Estimated by a model fitted to DFT

| formula | functional | interface separation energy [J m⁻²] |
|---|---|---|
| PrN (100) [Fm-3m]/SrCO3 (101) [Pnma] stack | ML-predicted r²SCAN+rVV10 | 0.61 |